Estimates, from a fitted model

ML-estimated effective electron mass [m₀]
diyttrium triselenide (Y2Se3) = 0.56
As0.04P0.96 = 0.385
Al5AgTe8 = 0.433
Ba2Al4Si5S18 = 1.17
Ba(GaTe2)2 = 0.267
O3SbTl3 = 0.51
MoN2 = 0.89
Cr2BeS4 = 0.67
Rb3SbS3 = 1.49
InAlSb2 (F-43m) = 0.071
Zn3CdTe4 = 0.114
Li5.4K0.6PbO5 = 0.65
Tl3SbSe3 = 0.325
LaTeBr = 0.65
Sb1.1Bi0.9Te3 = 0.100
Bi13Cs9S24 = 0.328
GaAg5Te2Se2 = 0.115
AlInCo2O5 = 0.397
Sn0.9333Si0.0491Te = 0.090
Ca1.15In1.7Sn0.15O3.6Se0.4 = 0.297
Al3In3Mg6P4Sb6 = 0.300
HgCr2Se3.96S0.04 = 0.149
Mn0.05Pb0.95Br2 = 0.89
W2AgKO8 = 2.63
NaGeSb = 0.270